These calculated values have been blurred a little, so none is exact

monoclinic ZrO2 [P21/c], C on O's site next to interstitial F
functional: approximate HSE06
remark: C_O–F_i(-1) can rearrange into a lower defect; the host may rearrange around C_O–F_i(-1); C_O–F_i can rearrange into a lower defect; F_i can rearrange into a lower defect
binding energy (positive if they attract) (C_O(0) + F_i(-1) → C_O–F_i(-1)): 1.72 eV

wurtzite ZnO, one Sn atom in place of a host Zn atom and Si substituting for Zn on neighbouring sites
functional: approximate HSE06
remark: Si_Zn–Sn_Zn(+4) may not be converged
complex binding energy, Si_Zn(+2) + Sn_Zn(+2) → Si_Zn–Sn_Zn(+4): -2.01 eV

θ-Al2O3 [C2/m], nearest-neighbor pair of a V_Al vacancy and substitutional Mg on the Al sublattice
functional: approximate HSE06
remark: the host may rearrange around Mg_Al–v_Al(+1); Mg_Al–v_Al can rearrange into a lower defect; the host may rearrange around v_Al(+1)
binding energy (attraction positive) for Mg_Al(0) + v_Al(+1) → Mg_Al–v_Al(+1): 0.37 eV

rutile SnO2 [P42/mnm], substitutional N on the O sublattice next to a vacancy on the O site
functional: approximate HSE06
remark: N_O–v_O(+6) may not be converged; the host may rearrange around N_O–v_O(+6); N_O(+4) may not be converged; the host may rearrange around N_O(+4)
charge-conserving binding energy for N_O(+4) + v_O(+2) → N_O–v_O(+6): -2.31 eV